The following values are all machine-learning estimates of the named functional's results, rather than calculations or measurements. Some random noise has been added.

Our surrogate HSE06 estimate of the vacancy-dopant cluster binding energy (amount by which the neutral cluster lies below all its isolated neutral parts) for a single SZn2V defect in Ge (Fd-3m) is 4.39 eV.
For the defect binding energy (pair and separate parts all uncharged, positive means bound) for SiGe (F-43m) containing the Hf_i defect and an interstitial Ag atom as nearest neighbours, the surrogate HSE06 value is 1.09 eV.
Surrogate HSE06 defect-defect binding energy for the Ag interstitial and Nb at an interstitial site side by side in SiGe, ordered as zinc blende (the real alloy is random) (remark: all defects neutral): 0.7 eV.
Our surrogate HSE06 estimate of the total binding energy (energy released on assembling the neutral cluster from isolated neutral defects) for a single Sb2InV defect in silicon is 5.14 eV.
Turning to a pair of adjacent defects in germanium comprising substitutional Y on the Ge site and one C atom in place of a host Ge atom, the surrogate HSE06 neutral-pair binding energy amounts to 1.7 eV.
